ML estimates for materials that may not exist

ML-r2SCAN+rVV10 run on As7Te in R-3m, rhombohedral finished: shear modulus of elasticity = 21.2 GPa
ML-r2SCAN+U run on Ca7CuNi12O32 in Cm finished: shear modulus of elasticity = 52 GPa
ML-r2SCAN meta-GGA run on Ta7CoNi8Ir7Os7 in P1 finished: shear modulus of elasticity = 139 GPa
ML-r2SCAN meta-GGA run on CsF6NaNb in P-31c, trigonal finished: shear modulus of elasticity = 9.4 GPa